Within ML-r2SCAN meta-GGA, Al-La-Hf-O glass (cation ratio Al:La:Hf = 75:15:10) (remark: a learned potential made the glass) is found to have a static dielectric constant of 12.
Ge3(AsO4)2·8H2O [C2/m] was studied in ML-r2SCAN+U+rVV10, where its hole effective mass equals 10 m0.
Within ML-r2SCAN+rVV10 with HSE06 band edges, the CaS(100)/Li3NbO4(110) interface is found to have an Ev(CaS) - Ev(Li3NbO4) of 2.2 eV.
Hf incorporated on the C sublattice in C23H19N3S2 [C2] (in the growth that favours it most) was studied in ML-r2SCAN with HSE06 band edges (remark: further charges may be stable), where its formation energy for EF in the middle of the band gap equals 5.3 eV.
Within ML-HSE06 hybrid DFT, the (203) surface of K2NiAs2 [Cmcm] (from the bulk band edges) is found to have an ionization potential of 2.9 eV.
Within ML-r2SCAN meta-GGA, MoNb on amorphous Al2O3 with 2 O/nm² between them (remark: a learned potential made the glass) is found to have a work per unit area to separate the interface without relaxation of 2.4 J/m².
The (110) surface of Cr3GaO [P-4m2] was studied in ML-r2SCAN meta-GGA, where its electron work function equals 4.0 eV.
Within ML-r2SCAN meta-GGA, Hf6CuPd [I4/mmm] is found to have a formation energy from the elements of -0.2 eV atom⁻¹.